Machine-learning estimates for materials that may not exist (not first-principles results)

We ran ML-r2SCAN with HSE06 band edges on boron substituting for silicon in SiC (P6_3mc) (in the growth that favours it most) (remark: further charges may be stable) and found that its defect formation energy ΔH_D,q (q = 0, E_F = E_V) is 2.6 eV.

When SrAgRhF6 (P312) is calculated with ML-DFT (r2SCAN), the predicted hydrostatic deformation potential of the lowest direct gap (dE/d ln V) is 0.0 eV.

We ran ML-r2SCAN+U on a (010)-oriented La2MgVO6 surface (P2_1/c) and found that its occupied surface-state energy relative to the VBM is 0.26 eV.

We ran ML-DFT (r2SCAN) on Sc4MnTa3N8 (R-3m) and found that its imaginary part of the dielectric constant due to interband transitions at 1 eV is 23.

When CsInCl2F2 (P4/mmm) is calculated with ML-r2SCAN+SOC, the magnitude of the valence-band spin splitting is 0.0 meV.

We ran ML-r2SCAN+U and PBEsol+U on Pb3TiMo2O9 (C2) and found that its max. energy harvesting FoM is 16.3 GPa.

When AgSc5S8 (F-43m) is calculated with ML-r2SCAN+SOC, the E_g (r2SCAN+SOC) is 1.8 eV.

We ran ML-DFT (r2SCAN) on Mn3CoB (Immm) and found that its predicted band gap with SOC is 0.0 eV.

We ran ML-r2SCAN+rVV10 on La3AuS6 (P-1) and found that its predicted direct gap E_g^dir is 1.1 eV.

We ran ML-DFT (r2SCAN) on Mn4V18Mo3P3W (P63/mmc) and found that its imaginary part of the dielectric constant due to interband transitions at 1.5 eV is 41.

We ran ML-HSE06+SOC on GaAs0.875P0.125/AlP on GaAs(001) and found that its predicted E_g(AlP) is 1.9 eV.

When SbLa2Se6 (C2/c) is calculated with ML-r2SCAN+rVV10, the SOC-corrected formation energy is -1.4 eV/atom.